Estimates, from a fitted model

For each compound: ML-estimated band gap [electronvolts]; ML-estimated enthalpy of formation [eV/atom]; ML-estimated Debye temperature [K]; ML-estimated thermal conductivity [W/(m K)]; ML-estimated coefficient of linear thermal expansion [10⁻⁶/K]
RbY(GeO3)2: 4.96, -2.55, 396, 2.6, 9
SbTe0.6Se0.4Cl: 1.51, -0.51, 163, 0.9, 23
As4Ru: 0.31, -0.31, 410, 8, 9
Zn0.6Mg0.4O: 4.17, -2.32, 491, 18, 5.1
La2VZnO6: 1.06, -3.09, 403, 2.3, 12
RuS1.8Te0.2: 1.21, -0.65, 487, 11, 7.7
LiInP2O7: 5.46, -2.46, 482, 3.3, 9
AgIn2NiSe4: 1.05, -0.45, 177, 1.0, 9